Estimates, from a fitted model

For each compound: ML-estimated total thermal conductivity [W/(m K)]; ML-estimated atomic volume Ω [Å³ per atom]
PrCr3S6: 1.7, 18.1
Ca2.0706Zn0.8874Mn0.003Fe0.099Al1.94Si3O12 (space group Ia-3d, No. 230): 4.5, 10.2
TmNiCd: 23, 19.5
GaY6N3O6: 3.4, 13.9
LaH12Cl3O6: 1.4, 11.6